None of the values below was calculated or measured; each is a machine-learned estimate of what the named method would yield. Some random noise has been added.

For the defect-defect binding energy for one F atom in an interstitial position adjacent to Sn at a site normally held by B in zinc-blende BAs (remark: all defects neutral), the surrogate HSE06 value is 1.7 eV.
With the surrogate r2SCAN functional, the relaxed separation energy per unit area for a film of Ir(111) on rock salt-type TiN(110) with a sheet density of 1.3e15 H atoms per cm² at the interface (remark: not checked against measurements) works out to 1.48 J/m2.
Within the surrogate HSE06 approximation, the neutral complex binding energy for C at a site normally held by Ga paired with the Mn-on-Ga substitution at nearest-neighbour distance in wurtzite GaN takes the value about 1.0 eV.
As for an extra Pd atom between lattice sites placed at the Mg2La-on-Si(111) interface (remark: an idealized interface), the interface segregation energy (lowest-energy interface site minus semiconductor bulk site) with surrogate r2SCAN comes out at -2.4 eV.
Checked the surrogate r2SCAN segregation energy (minimum dopant energy over interface sites minus its energy within the semiconductor) for the PtGe (MnP type)/Si(111) interface with substitutional N (remark: an idealized interface) and got -1.4 eV.
Entry for Ru(0001) deposited over Mg at 10.5 atoms per nm² on TiO2(110) (rutile structure) (remark: this method failed a lab check: a work of adhesion's change between two substrates): surrogate r2SCAN+rVV10 relaxed work of separation = about 3.01 J/m².
In the surrogate HSE06 description of W at an interstitial site and Si at a site normally held by B in adjacent positions in the BN (F-43m) lattice (remark: all defects neutral), the pair binding energy is 0.99 eV.
The surrogate r2SCAN functional places the interfacial segregation energy for the amorphous Al0.6Ti0.4O1.7/Si(001) heterointerface hosting Al at an interstitial site (remark: an idealized interface; a learned potential made the glass) at -2.9 eV.
Question: For the Ag(111)/Ru-ended caesium chloride-type RuSi(111) junction incorporating F at an areal density of 10.2 nm^-2 (remark: this method has passed no lab check, and failed one on pairs that react), what is the relaxed separation energy per unit area in surrogate r2SCAN+rVV10? Answer: 0.94 J/m².
Going by surrogate HSE06, the pair dissociation energy (energy needed to split the neutral pair into isolated neutral defects) for the nearest-neighbour configuration of Si at a site normally held by Zn and the Bi_O substitutional defect in ZnO should be about 0.52 eV.
Within the surrogate HSE06 approximation, the pairing energy (isolated neutral defects minus neutral pair, positive if bound) for Al at an interstitial site and one As atom in place of a host N atom in adjacent positions in the BN (F-43m) lattice takes the value about 0.48 eV.
